Estimated by a model fitted to DFT

| compound | symmetry | system | theory | result |
|---|---|---|---|---|
| diamond cubic Si | Fd-3m | substitutional Bi on the Si sublattice paired with interstitial Na | surrogate HSE06 | binding energy (positive if they attract) (between neutral defects) 0.18 eV |
| wurtzite GaN | - | Re-on-Ga substitution and Hf at a site normally held by Ga on neighbouring sites | ML-predicted HSE06 | neutral-state association energy 0.98 eV |
| diamond-cubic Ge | - | H_i interstitial beside interstitial Cu | surrogate HSE06 | binding energy (positive if they attract) (between neutral defects) 1.52 eV |
| monoclinic HfO2 | P21/c | Se on the O sublattice adjacent to the Nb-on-Hf substitution | ML-HSE06 | binding energy evaluated at mid-gap 0.34 eV |
| 2H-WSe2 | - | Re_W-Sr_W complex | ML-estimated HSE06 | binding energy of the pair in charge state 0 0.7 eV |
| cubic BN | - | nearest-neighbor pair of a Sn atom occupying a B site and Mg in place of one B atom | estimated HSE06 | binding energy for Mg_B(-1) + Sn_B(-1) → Mg_B–Sn_B(-2) 0.04 eV |
| α-Al2O3 | - | complex of phosphorus in place of one oxygen atom and interstitial sodium | ML-estimated HSE06 | binding energy (attraction positive) for P_O(0) + Na_i(+1) → P_O–Na_i(+1) 0.31 eV |
| monoclinic ZrO2 | - | Nb on Zr's site next to W on Zr's site | ML-HSE06 | binding energy when E_F lies at the conduction band's bottom -0.08 eV |
| zinc-blende GaAs | - | Si_Ga-Li_i pair | ML-predicted HSE06 | binding energy associated with Si_Ga(+1) + Li_i(+1) → Si_Ga–Li_i(+2) -0.38 eV |
| bixbyite In2O3 | - | substitutional Ti on the In sublattice next to Ti on the In site | ML-HSE06 | binding energy associated with Ti_In(+1) + Ti_In(+1) → Ti_In–Ti_In(+2) -0.25 eV |
| alpha-quartz SiO2 | P3221 | Cd-on-Si substitution paired with one Cd atom in place of a host Si atom at nearest-neighbour distance | surrogate HSE06 | fixed-charge binding energy (q = -4) -2.44 eV |